{"compound": "V3Si on InGaP2(001)", "method": "ML-r2SCAN", "interfacial energy [J/m^2]": 0.23}
{"compound": "ZrVSi on AlGaN2(10-10)", "method": "ML-r2SCAN", "interfacial energy [J/m^2]": 0.90}